# Approximate values from a learned model for possibly hypothetical materials

* Cu4Au4Te (space group I4/mmm): ML-r2SCAN ρ_0 × λ 14.0 ×10⁻¹⁶ Ω m²
* Ca8Sc9Tl4Ni6Ir6 (space group Pm): ML-r2SCAN ρ_0 × λ 32.1 ×10⁻¹⁶ Ω m²
* Zr4InGe (space group C2/m): ML-r2SCAN ρ_0 × λ 18.5 ×10⁻¹⁶ Ω m²
* Sr3La3Sb8Au8 (space group P4mm): ML-r2SCAN ρ_0 × λ 37.0 ×10⁻¹⁶ Ω m²
* Y2Mn3Ag2 (space group C2/m): ML-r2SCAN ρ_0 × λ 27.5 ×10⁻¹⁶ Ω m²
* Co6MnZn (space group P4/mmm): ML-r2SCAN ρ_0 × λ 10.1 ×10⁻¹⁶ Ω m²
* Y3NiPo2 (space group Immm): ML-r2SCAN+rVV10 ρ_0 × λ 37.0 ×10⁻¹⁶ Ω m²
* Ti2B3C (space group Pmm2): ML-r2SCAN ρ_0 × λ 13.9 ×10⁻¹⁶ Ω m²
* MgIr7Ru3W (space group Pm): ML-r2SCAN ρ_0 × λ 11.0 ×10⁻¹⁶ Ω m²
* La3Au6Ge2 (space group Im-3m): ML-r2SCAN ρ_0 × λ 27.9 ×10⁻¹⁶ Ω m²
* Y2Pd3Ge2 (space group C2/m): ML-r2SCAN ρ_0 × λ 19.6 ×10⁻¹⁶ Ω m²
* Mg5VCd3Ga6Cu12 (space group P4/mmm): ML-r2SCAN ρ_0 × λ 16.5 ×10⁻¹⁶ Ω m²
* Y5Fe2AgRu2 (space group P4/mmm): ML-r2SCAN ρ_0 × λ 20.9 ×10⁻¹⁶ Ω m²
* Cu4Te2SeF (space group I-42m): ML-r2SCAN ρ_0 × λ 16.9 ×10⁻¹⁶ Ω m²
* Ti2Ni3Bi3 (space group P-31m): ML-r2SCAN+rVV10 ρ_0 × λ 22.2 ×10⁻¹⁶ Ω m²
* SrAu2Ga2 (space group P2_1/m): ML-r2SCAN ρ_0 × λ 15.9 ×10⁻¹⁶ Ω m²
* IrTa8Nb2 (space group C2/m): ML-r2SCAN ρ_0 × λ 9.1 ×10⁻¹⁶ Ω m²
* Ba6Hf4Zr4Al5N6 (space group C222): ML-r2SCAN ρ_0 × λ 47.9 ×10⁻¹⁶ Ω m²
* Zr2Ta2Rh (space group I4/mmm): ML-r2SCAN ρ_0 × λ 9.9 ×10⁻¹⁶ Ω m²
* Ca4ZnCu2Ge5 (space group Ccce): ML-r2SCAN ρ_0 × λ 24.9 ×10⁻¹⁶ Ω m²
* Li8Nd2Al2Co11Si (space group P4_2/n): ML-r2SCAN ρ_0 × λ 26.7 ×10⁻¹⁶ Ω m²
* Er18Sc3Sb6Te6S8 (space group P-62m): ML-r2SCAN+rVV10 ρ_0 × λ 34.2 ×10⁻¹⁶ Ω m²
* Zn6CrSn2 (space group P-62m): ML-r2SCAN ρ_0 × λ 18.3 ×10⁻¹⁶ Ω m²
* W2CrPt9 (space group P4/mmm): ML-r2SCAN ρ_0 × λ 17.9 ×10⁻¹⁶ Ω m²
* La4Zn2Al (space group R-3m): ML-r2SCAN ρ_0 × λ 24.2 ×10⁻¹⁶ Ω m²
* Sc3CuAg2 (space group Pnma): ML-r2SCAN ρ_0 × λ 24.5 ×10⁻¹⁶ Ω m²
* Zr3Sn (space group Cmcm): ML-r2SCAN ρ_0 × λ 24.2 ×10⁻¹⁶ Ω m²
* TiRe2Al (space group Fm-3m): ML-r2SCAN ρ_0 × λ 6.48 ×10⁻¹⁶ Ω m²
* Mg4In2Fe2Sn9O (space group Cmm2): ML-r2SCAN ρ_0 × λ 32.8 ×10⁻¹⁶ Ω m²
* Zn3InN (space group P2_12_12): ML-r2SCAN ρ_0 × λ 25.2 ×10⁻¹⁶ Ω m²
* V2Mo (space group Fmmm): ML-r2SCAN ρ_0 × λ 5.54 ×10⁻¹⁶ Ω m²
* Ba3Er2Nb9As6Pt2 (space group C2/m): ML-r2SCAN ρ_0 × λ 36.3 ×10⁻¹⁶ Ω m²